Estimates, from a fitted model

# ML-estimated band gap [eV]; ML-estimated Knoop hardness [GPa]; ML-estimated Debye temperature [K]
Al0.2In0.8As: 0.84 4.16 261
K0.1Na0.9InTe2O6: 4.07 3.71 284
La(GaTe)3: 0.70 2.26 213
Ga1.57Sn0.43O3: 4.40 9.6 504
La3Mo4O16Cl: 3.67 3.87 330
Cu2.85Co0.15NaSn2O6: 2.23 5.2 374
ZrAgSbS4: 1.52 1.63 215
TaAg3S4: 2.61 1.26 157